ML estimates for materials that may not exist (not calculations)

We ran ML-DFT-r2SCAN on Zr₄Bi₂O₁₁ (C2/c) and found that its formation energy is -2.98 eV/atom.